Compound	Space group	Case	Method	Result
NaLiV2F12	Pc	-	ML-r²SCAN	hole mass 25.3 m_e
La2O2S (010)	Pnnm	from the bulk band edges	ML-HSE	ionization energy 6.12 eV
Lu(NO3)3	P21/c	(100) surface	ML-r²SCAN	ionization energy 8.41 eV
LaRh2Sb	Pnma	-	ML-r²SCAN	formation energy -0.87 eV/atom